Values estimated by a neural network for possibly hypothetical materials:

We ran ML-DFT (r2SCAN) on Cu6 Ni1 Rh2 in P-1 and found that its real part of the dielectric function at 633 nm is -10.7.
We ran ML-r²SCAN+rVV10 on FeSi(110)/MgO(100) and found that its smallest cross-interface atomic separation is 1.85 Å.
When hexagonal Co(10-10)/MgB2(0001) is calculated with ML-r²SCAN+rVV10, the ΔΦ (Co relative to MgB2) is -0.99 eV.
When Pt6RhAg in P4/mmm is calculated with ML-DFT (r2SCAN), the longitudinal wave velocity is 4.27 km/s.
We ran ML-DFT (r2SCAN) on Al1 La4 Mg3 in P4/mmm and found that its C13 is 32 GPa.
We ran ML-r²SCAN+rVV10 on R-3m Cs2O(10-14) on P-3m1 Er2O2Se(0001) and found that its interface dipole potential is -2.55 eV.
When C5H5OCl3 in P-1 is calculated with ML-r²SCAN+SOC, the conduction band spin splitting parameter α_c is 0.0000 eV Å.
We ran ML-DFT (r2SCAN) on In2 La3 Pd1 in P4/mmm and found that its product of bulk resistivity and mean free path (ρ_0λ) along the optimal axis is 17.1 ×10⁻¹⁶ Ω m².